Task: estimate the ML-r²SCAN+rVV10 with HSE06 band edges result for Re at the W position in WMoSe4 (space group Cmm2) (growth conditions giving the lowest defect formation energy) (remark: further charges may be stable).
Answer: formation energy with Fermi level at valence band top (charge -1) 2.42 eV

Task: estimate the ML-rev-vdW-DF2 result for MgHfPt2Sb2 (space group I-4).
Answer: states at Fermi level 0.0155 per eV per atom